Estimates, from a fitted model

# ML-estimated microhardness [gigapascals]; ML-estimated enthalpy of formation [eV per atom]; ML-estimated room-temperature thermal conductivity [W/(m K)]; ML-estimated bulk modulus K [GPa]
Ti0.82Ta0.098Mo0.002Al1.08 4.47 -0.40 24 115
Fe2BeY 6.5 -0.14 9 106
Cu0.7Pd1.3 1.86 -0.08 90 173
Mn0.09Cu0.91 (Fm-3m, cubic) 3.42 0.02 90 131
Sc2CrB2Ir5 11.3 -0.72 7.7 266
CdTm2Ge2 4.37 -0.73 15 85
FeCoPdPt 2.20 -0.17 65 202
CoSi6 9.1 -0.11 19 122